Estimated by a model fitted to DFT

At the ML-predicted HSE06 level, Si occupying one N site and Ge occupying one Ga site side by side in wurtzite GaN (remark: shallow levels aren't counted) shows a (+1/0) level measured from the valence band maximum of 0.9 eV. According to ML-HSE06, the Ru interstitial in charge state +2 in zinc-blende InP has an energy barrier for diffusion (excluding formation) of 1.46 eV. According to ML-predicted HSE06, a complex of Zr substituting for Ga and a Cr atom at an interstitial site in zinc-blende GaSb has a defect-pair binding energy for Zr_Ga(+1) + Cr_i(+1) → Zr_Ga–Cr_i(+2) of -0.01 eV. At the ML-estimated HSE06 level, a nearest-neighbor pair of zinc at an indium site and strontium at a gallium site in CuAu-I ordered InGaAs2 in P-4m2 (an ordered alloy) shows a neutral binding energy of 0.42 eV. According to ML-estimated HSE06, interstitial Ni next to interstitial vanadium (V, which isn't a vacancy) in monoclinic HfO2 in P21/c (remark: shallow levels aren't counted) has a transition level below conduction band (-1/-2) of 0.28 eV. At the ML-estimated HSE06 level, the Te-on-Ge substitution and the F-on-Ge substitution on neighbouring sites in diamond-cubic Ge in Fd-3m (remark: shallow levels aren't counted) shows a 0/-1 charge-state transition energy above the VBM of 0.73 eV. According to estimated HSE06, a vacant Ga site beside Mn substituting for Zn in InGaZnO4 in P2/m (an ordered alloy) (remark: shallow levels aren't counted) has a +1/0 charge-state transition energy above the VBM of 1 eV. At the ML-predicted HSE06 level, the Cr_i-Cu_i pair in monoclinic ZrO2 shows a charge-conserving binding energy for Cr_i(+2) + Cu_i(+2) → Cr_i–Cu_i(+4) of -0.43 eV. According to ML-estimated HSE06, one F atom in an interstitial position and P at a site normally held by O on neighbouring sites in rutile SnO2 (remark: shallow levels aren't counted) has a ε(0/-1) above the valence band maximum of 2.64 eV. At the ML-estimated HSE06 level, one B atom in place of a host C atom as a nearest neighbour of Sb occupying one C site in C in Fd-3m (remark: shallow levels aren't counted) shows a depth of the +1/0 level below the CBM of 4.63 eV. At the surrogate HSE06 level, a nearest-neighbor pair of a Be atom occupying a Si site and B substituting for Si in beta-SiC (remark: shallow levels aren't counted) shows a position of the -1/-2 level above the VBM of 1.18 eV. According to surrogate HSE06, a single Mo atom replacing W adjacent to Sc at a site normally held by W in 2H-WS2 in P63/mmc has a binding energy for Mo_W(0) + Sc_W(-2) → Mo_W–Sc_W(-2) of -0.13 eV.